Estimates, from a fitted model

# ML-estimated C11 [GPa]; ML-estimated coefficient of thermal conductivity [W/(m K)]
Sr0.94Ca0.06ClF: 94, 1.78
Na3CoF5: 89, 2.47
TiCo₀.₆Rh₀.₄: 221, 27.7
PbMgO₃: 255, 6.4
Fe₂Ga₇Rb₃Se₁₄: 55, 1.00
In₁₁Zr₉: 171, 14.4
cubic Nb₀.₈Mo₀.₂ (Im3̄m): 277, 50
Co₂In₃P₅: 167, 8.2
rubidium silver bismuth chloride: 43.1, 0.433
Nb0.64W0.36 (Im-3m): 330, 82
BaKF₃: 77, 2.42
Ga2(HAsO3)3: 75, 2.47
Sr₃O: 30.2, 11.4
P₃Br₂N₇: 40.0, 5.3
Ti₀.₉₈B₁.₉₇Rh₀.₀₂: 651, 102
SrGe₀.₉Nb₀.₁O₃: 150, 2.31
Cu₂.₇₁₃₃Ge₀.₂₃₅₉Al₀.₉₀₈₈Be₀.₁₄₂: 193, 47.6
BeFe: 263, 67
Sn2H6Se: 18.2, 3.35
Co0.5Mn0.5: 243, 56
S₁.₅₂Zr₃.₄₈Sn₃: 185, 7.3
trigonal Co₃Ba₃Si₂SbO₁₄ (P321): 129, 1.64
scandium trihydride: 178, 12.3